Estimated by a model fitted to DFT

ML-predicted r2SCAN+rVV10 predicts that trigonal Sm₂O₂S (011̄1)/orthorhombic AlGaN₂ (100) [wurtzite (11-20)] has a separation work of 1.6 J m-2.
ML-predicted r2SCAN+rVV10 gives tetragonal TiAl (101)/orthorhombic Cr₃C₂ (001) a separation work of 4.32 J m-2.
ML-predicted r2SCAN+rVV10 predicts that α-Ti₃AlC₂ (0001)/CsCl-type ThTe (110) has a separation work of 2.62 J m-2.
ML-predicted r2SCAN+rVV10 gives orthorhombic Nb₃B₄ (001)/monoclinic Ni₃Sn₄ (100) a separation work of 3.99 J m-2.
ML-predicted r2SCAN+rVV10 predicts that P63/mmc Zn(0001) on Pm-3m YZn(111) has a separation work of 2.2 J m-2.
ML-predicted r2SCAN+rVV10 predicts that Pm-3m ScPt(111) on Pnnm CrB4(100) has a separation work of 3.82 J m-2.
ML-predicted r2SCAN+rVV10 predicts that tetragonal ZrSiSe (001)/tetragonal Zr₂Ni (101) has a separation work of 1.81 J m-2.
ML-predicted r2SCAN+rVV10 gives Ni (111) bonded to BN (110) (zinc blende structure) (remark: this method failed its lab check) an ideal work of separation (W_sep) of 2.12 J m-2.